Q: What does ML-r2SCANh give for AgMn2InS4 (space group I-42m)?
A: The estimated energy gap is 2.42 eV.

Q: What does ML-r²SCAN give for AuAgSrBa (space group Amm2)?
A: The shear modulus is 14.6 GPa.

Task: estimate the ML-PBEsol result for PbTi2 (space group P-3m1).
Answer: shear modulus 40.9 GPa

Task: estimate the ML-r²SCAN result for CoPdMnSi (space group F-43m).
Answer: direction-averaged coefficient of linear thermal expansion (CLTE) at 300 K 11.0 ppm/°C

Task: estimate the ML-r²SCAN result for Ni6C5 (space group P3112).
Answer: estimated energy gap 0.00 eV

Q: What does ML-HSE06 on a learned potential's paths give for vacancy-mediated hydrogen self-diffusion in C18H15NO3 (space group P-1) (ion charge: 2, path: the easiest)?
A: The E_mig is 0.77 eV.

Task: estimate the ML-r²SCAN result for the (321) face of Sn3In2Ti8O24 (space group I4/mcm).
Answer: IP 6.06 eV

Q: What does ML-r²SCAN give for the (100) surface of Ba3CdO4 (space group Cmmm)?
A: The IP is 3.26 eV.

Q: What does ML-r²SCAN give for Va_Ga⁰ in Ga2RhLi5 (space group R-3m) (Ga-rich chemical potentials)?
A: The E_f is 1.49 eV.

Task: estimate the ML-r2SCAN+rVV10 with HSE06 band edges result for a γ-Sr2GeSe4(100)/cubic GaSb(100) heterostructure.
Answer: valence band discontinuity ΔE_v (positive if higher in Sr2GeSe4) -2.15 eV

Task: estimate the ML-r²SCAN result for LuCa2SbO6 (space group P21212) (at 300 kelvin).
Answer: isotope-pure lattice thermal conductivity (LTC) 3.4 W/(m K)

Q: What does ML-r2SCAN+rVV10 give for trigonal TiSe2(0001) grown on trigonal Tm2O2S(0001) (remark: this method failed a lab check)?
A: The interface separation energy is 0.39 J/m2.

Task: estimate the ML-r2SCAN with HSE06 band edges result for W_Li in CeLi2K2O4 (space group C2/m) (optimal growth conditions for forming the defect) (remark: further charges may be stable).
Answer: defect formation enthalpy with the Fermi energy at midgap 2.70 eV

Q: What does ML-r2SCAN+rVV10 give for a-Sn17.9In13.5Al5.1O63.6 (remark: a learned potential made the glass)?
A: The per-atom formation energy is -1.95 eV atom⁻¹.

Task: estimate the ML model of a dielectric-dependent hybrid with spin–orbit coupling result for the Ba0.5Sr0.5ZrO3/BaTiO3 heterojunction, pseudomorphic on SrZr0.75Sn0.25O3(001) (remark: this method failed a lab check).
Answer: valence band discontinuity ΔE_v (positive if higher in Ba0.5Sr0.5ZrO3) -0.87 eV

Task: estimate the ML-r²SCAN result for Cr5Ir6Ga (space group Immm).
Answer: ħω_p 3.07 eV

Q: What does ML-r2SCAN+rVV10 with HSE06 band edges give for Fm-3m BaTe(100) on Cmcm Ta3N5(110)?
A: The valence band discontinuity ΔE_v (positive if higher in BaTe) is 0.95 eV.

Task: estimate the ML-r2SCAN+rVV10 result for Va_Se⁰ in Be3CdHgSe5 (space group Cc) (Se-rich chemical potentials).
Answer: E_f 2.07 eV

Q: What does ML-r2SCAN+rVV10 give for the (11-20) surface of Ba3Ge6Bi6Ir3Pb2 (space group R3m)?
A: The specific surface energy is 0.79 J/m2.

Task: estimate the ML-HSE06 with spin–orbit coupling result for In0.0625Al0.6875Ga0.25N/In0.0625Al0.4375Ga0.5N on AlN(0001) (remark: this method failed a lab check).
Answer: conduction band discontinuity ΔE_c (positive if higher in In0.0625Al0.4375Ga0.5N) -0.32 eV

Task: estimate the ML-r2SCAN+U+rVV10 result for Mn2VO6 (space group P-31m).
Answer: bulk modulus 241 GPa

Task: estimate the ML-r2SCAN+rVV10 result for the YSeO4(OH) bilayer (remark: this method failed a lab check).
Answer: separation work 0.384 J/m2

Task: estimate the ML-HSE06 with spin–orbit coupling result for the GaAsSb (Sb content 87.5%)/InAs0.625P0.1875Sb0.1875 heterojunction, pseudomorphic on In0.81Al0.19As(001) (remark: this method failed a lab check).
Answer: valence band discontinuity ΔE_v (positive if higher in GaAs0.125Sb0.875) 0.36 eV

Q: What does ML-r²SCAN give for the (11-1) surface of CaF2 (space group P21/c) (from the bulk band edges)?
A: The IP is 8.36 eV.

Task: estimate the ML-r²SCAN result for the (211) face of Cs2O (space group Fm-3m).
Answer: specific surface energy 0.18 J/m2

Task: estimate the ML-r²SCAN result for amorphous SiO2/HfO2 with an oxide layer of 50% Ba and 50% Ga (remark: a learned potential made the glass; this method failed a lab check; the HfO2 is largely crystalline).
Answer: Vth change -0.747 V

Q: What does ML-HSE06 give for Mg6Hf8K3P9O46 (space group P2)?
A: The estimated energy gap is 6.60 eV.

Q: What does ML-GW (G0W0@r2SCAN) give for Tl2Sn4Se9 (space group Pmm2)?
A: The estimated energy gap is 1.52 eV.

Q: What does ML-r2SCAN+rVV10 with HSE06 band edges give for the Ag(111)/1L-InSe junction (remark: this method failed a lab check)?
A: The E_c − E_F at the interface is 0.14 eV.

Task: estimate the ML-r²SCAN result for a-Ta15.6Al14.6Si3O66.8 (remark: a learned potential made the glass).
Answer: ΔE_form -3.01 eV atom⁻¹

Q: What does ML-HSE06 give for SnAg2Tl2Te4 (space group C2/m)?
A: The estimated energy gap is 0.00 eV.

Task: estimate the ML-r²SCAN result for Va_Ge⁰ in Ge3PbO8 (space group Immm) (Ge-rich chemical potentials).
Answer: E_f 10.65 eV